Calculated results with some random noise added

W, Nb_W bound to a nearest-neighbour W vacancy, bcc
functional: approximate r2SCAN
rate-limiting migration barrier (in all three dimensions): 1.6 eV

BN, P_N–V_N complex in charge state +1, hexagonal
functional: approximate HSE06
diffusion barrier (within the (0 0 1) plane): 5.69 eV

Ti (P63/mmc), Sn_Ti bound to a nearest-neighbour Ti vacancy, hcp
functional: approximate r2SCAN
diffusion barrier (within the (0 0 1) plane): 0.8 eV

TiO2 (P42/mnm), interstitial B diffusion, rutile, charge +3
functional: approximate HSE06
migration barrier (along [0 0 1]): 0.74 eV

orthorhombic HfO2 (hafnium oxide) (Pca21), vanadium interstitial migration, polar orthorhombic, +5 charge state
functional: approximate HSE06
migration barrier Em in the [0 0 1] direction: 1.98 eV

wurtzite GaN, C on N's site next to Li on Ga's site
functional: approximate HSE06
remark: C_N–Li_Ga can rearrange into a lower defect
transition level for +1/-2 relative to the VBM: 1.49 eV

zinc-blende BAs, mobile interstitial Ga in the +1 charge state
functional: approximate r2SCAN
remark: r2SCAN's barrier changed by -0.38 eV from the smaller supercell to the larger, so it may not be converged in the cell's size; In r2SCAN a form with the displaced host atom further from the guest, or the host further rearranged, lies up to 0.8 eV below the lowest compact form; The lowest form's or the saddle's largest moves, in the smaller cell and then in HSE06, add up to over 0.8 Å, so HSE06's value is less sure
energy barrier for diffusion (excluding formation) (in all three dimensions): 1.23 eV

hexagonal La2O3, +1 state of K on interstitial sites
functional: approximate HSE06
migration barrier (within the (0 0 1) plane): 0.85 eV

monoclinic ZrO2, nearest-neighbor pair of Hf substituting for Zr and Ca at a Zr site
functional: approximate HSE06
pair binding energy for a Fermi level at the conduction band's bottom: 0.17 eV

2H-WSe2 (P63/mmc), nearest-neighbor pair of a missing tungsten atom and a vacant tungsten site
functional: approximate HSE06
remark: the host may rearrange around v_W–v_W(-1)
binding energy of the -1 complex: 2.25 eV

alpha-quartz SiO2 (P3221), nearest-neighbor pair of a Li atom at an interstitial site and C at an O site
functional: approximate HSE06
remark: the host may rearrange around Li_i(-1)
binding energy (positive if they attract) (Fermi level at the conduction band's bottom): 1.2 eV

bixbyite In2O3 (Ia-3), substitutional Hf on the In site adjacent to Hf substituting for In
functional: approximate HSE06
defect-pair binding energy for Hf_In(+1) + Hf_In(+1) → Hf_In–Hf_In(+2): 0.11 eV

ZnO, Mo(i) in the +3 charge state, wurtzite, unpaired electrons: 3
functional: approximate HSE06
remark: In r2SCAN a form with the displaced host atom further from the guest, or the host further rearranged, lies up to 0.2 eV below the lowest compact form
activation energy for migration (within the (0 0 1) plane): 1.1 eV

WS2, Mn(i) [0], bulk 2H, unpaired electrons: 3
functional: approximate r2SCAN
remark: In r2SCAN, at the highest saddle, 1.0 electrons are in levels that lie above the host's conduction edge or under 0.15 eV below it, so they may be the host's, and the defect may not hold this charge there
diffusion barrier (within the (0 0 1) plane): 0.07 eV

rutile GeO2, interstitial Ag atoms, q = +1
functional: approximate HSE06
migration barrier (along [0 0 1]): 0.41 eV

bixbyite Sc2O3, nearest-neighbour pair of the F-on-O substitution and the Sc monovacancy
functional: approximate HSE06
energy lowering upon pairing, F_O(+1) + v_Sc(-3) → F_O–v_Sc(-2): 1.24 eV